Within ML-r²SCAN, MoPt3Si4 [Pnma, No. 62] is found to have a volume-specific absorption cross-section σ_abs/V of a small sphere in H₂O (400–700 nm) of 8.93 μm²/μm³.

Within ML-r²SCAN, Au4MnV [C2/m, No. 12] is found to have a degree of transport spin polarisation of 15 %.

Within ML-HSE06, YGaS3 [Cmc21] is found to have an estimated Eg^dir of 3.16 eV.

C3N3Nb12Si5Sn [Cc, No. 9] was studied in ML-r²SCAN, where its R(633 nm) equals 55.2 %.